| Formula | Space group | Method | Conduction-band effective mass [m_e] |
|---|---|---|---|
| Mn3KCs2F12 | No. 15 | ML-r²SCAN+U | 9 |
| TbAgO2 | No. 141 | ML-r²SCAN | 0.5 |
| Ni15Ge2O19 | No. 162 | ML-r²SCAN+U | 0.4 |
| IrZnBi2O6 | No. 14 | ML-r²SCAN | 5 |
| InPbBr2Cl | No. 63 | ML-r²SCAN+rVV10 | 0.5 |
| BaBe2Si2O7 | Pmn21 | ML-r²SCAN+rVV10 | 0.5 |
| RaErLiSe3 | Cmcm | ML-r²SCAN+rVV10 | 0.5 |
| Hg2Be2MgYCsSe7 | No. 63 | ML-r²SCAN+rVV10 | 0.3 |
| CuCo2P4O14 | No. 14 | ML-r²SCAN+U | 17 |
| SnMgTe2 | No. 11 | ML-r²SCAN+rVV10 | 0.24 |
| C11H16ClNO2 | No. 2 | ML-r²SCAN+rVV10 | 7 |
| Cs2Cd2Te2S | C2/m | ML-r²SCAN+rVV10 | 0.3 |
| Mn2VO8Se2Cl | No. 4 | ML-r²SCAN | 7 |
| Co2Mg2Ca2Rb3F21 | No. 9 | ML-r²SCAN+U | 24 |
| MgRbTlCl4 | No. 2 | ML-r²SCAN+rVV10 | 1.0 |
| Mo2Tc2KBr14Cl | No. 1 | ML-r²SCAN+rVV10 | 9 |
| C4H5N3Sb | No. 14 | ML-r²SCAN+rVV10 | 2.5 |
| C12H12BiF3N2 | No. 186 | ML-r²SCAN+rVV10 | 4 |
| KNa2DyCl6 | R3 | ML-r²SCAN+rVV10 | 8 |
| C6K6MnBrO2 | No. 2 | ML-r²SCAN+rVV10 | 8 |
| CsSn2CN3H6Br6 | R3 | ML-r²SCAN+rVV10 | 0.8 |
| ZnTl2GeO6 | No. 146 | ML-r²SCAN+U | 0.17 |
| RhCr2F8 | No. 12 | ML-r²SCAN | 4 |
| AlK3As2 | No. 72 | ML-r²SCAN+rVV10 | 0.20 |
| Zn2IAl2Si3O12(OH) | P21/m | ML-r²SCAN+U | 2.7 |
| SrNaI3 | No. 63 | ML-r²SCAN+rVV10 | 0.6 |
| N10H22MgO2 | No. 15 | ML-r²SCAN+rVV10 | 0.6 |
| bismuth indate | No. 146 | ML-r²SCAN | 1.1 |
| C15H15FN4O2S2 | P-1 | ML-r²SCAN+rVV10 | 7 |
| Mo4H32C23N18 | I-4 | ML-r²SCAN | 12 |
| Th2SbAsH2 | No. 164 | ML-r²SCAN | 0.3 |
| Tl2V2O7 | P-1 | ML-r²SCAN | 4 |